This document contains no calculations or measurements, only machine-learned estimates of what each named method would give. Some random noise has been added.

For Nb(110) deposited over 10.7 atoms of Si per square nanometre on GaN(10-10) (wurtzite structure) (remark: this method failed its lab check), the estimated r2SCAN+rVV10 relaxed separation work (lower of the values for leaving the impurity on the film or on the substrate) is about 2.4 J/m².
In this work, the relaxed film-substrate work of separation for the Pd(111)/La2O3(0001) (A-type sesquioxide structure) interface after the addition of Cl at 3/4 monolayer coverage (remark: not checked against measurements) at the estimated r2SCAN level is 1.3 J/m².
System: H on the O sublattice directly beside an interstitial Ti atom in θ-Al2O3; functional: estimated HSE06; neutral-pair binding energy (positive when the pair is more stable than its separate neutral parts): about 1.9 eV.
In the case of one Mn atom in an interstitial position placed at the Pt-on-Si(111) interface (remark: an idealized interface), the segregation energy (dopant energy at the best interface site minus that inside the semiconductor) from estimated r2SCAN is about -1.4 eV.
The neutral-pair binding energy for one Sb atom in place of a host Ge atom in the first coordination shell of a substitutional Ni atom in Ge, according to estimated HSE06, is 1.3 eV.
Estimated best-site segregation energy for Mg on a host lattice site at the interface of Ge(111) with an overlayer of Be (remark: an idealized interface) (estimated r2SCAN): -0.22 eV.
